Properties predicted by machine learning for known or invented materials:

Na(100) [Im-3m] on top of Cu2ZnSnSe4(100) [I-4] by ML-r2SCAN+rVV10 with HSE06 band edges (remark: this method failed a lab check) -> electron barrier -0.06 eV
monolayer PtSe2 on Ti(10-11) by ML-r2SCAN+rVV10 with HSE06 band edges (remark: this method failed a lab check) -> electron barrier 1.68 eV
monoclinic Y2ScNi5As6 [Cm], (1 0 0) surface plane by ML-DFT-r2SCAN -> surface energy 0.97 J/m²
Au2O3 [P31c] by ML-optB86b-vdW -> formation energy -0.12 eV per atom
rhombohedral HoU2Ni9 [R-3m] by ML-DFT-r2SCAN -> formation energy -0.30 eV per atom
orthorhombic Na2V2As2O [Amm2] by ML-DFT-r2SCAN (remark: without LO-TO splitting) -> highest zone-center phonon frequency 562 cm⁻¹
Zr3Au/ZnTe(001) Schottky contact by ML-DFT-r2SCAN -> interface energy 0.11 J/m²
Ga2GeO5 [Imm2], interstitial Ga by ML-DD-RSH-CAM (remark: further charges may be stable) -> transition level above valence band (0/-1) 6.04 eV
Mg(0001) [P63/mmc]/Na2O(110) [Fm-3m] by ML-r2SCAN+rVV10 (remark: this method failed a lab check) -> work of separation 0.97 J/m²
monoclinic CuCrO4 [P21/m], (1 0 -2) surface plane by an ML model of the study of adsorption in HSE06+D4 (starting from r2SCAN's structures) -> adsorption energy of CH3 by HSE06+D4 0.28 eV
ZrN/GaP(110) Schottky contact by ML-DFT-r2SCAN -> interface energy 1.56 J/m²
Ti2N(101) (anti-rutile type) with a TiN(001) overlayer by ML-r2SCAN+rVV10 (remark: this method failed a lab check) -> work of separation 2.75 J/m²
cubic ZnSe [F-43m], iron incorporated on the zinc sublattice by ML-DFT-HSE06 (remark: further charges may be stable) -> transition level above valence band (0/-1) 2.42 eV
CrGaC [C2/c] by ML-DFT-r2SCAN -> shear modulus 84 GPa
monoclinic BaLaHfZn2In [C2/m] by ML-DFT-r2SCAN -> plasma frequency 2.05 eV
a-Sb54S46 by ML-r2SCAN with HSE06's shift (remark: a learned potential made the glass; this method failed a lab check) -> estimated Tauc gap 0.86 eV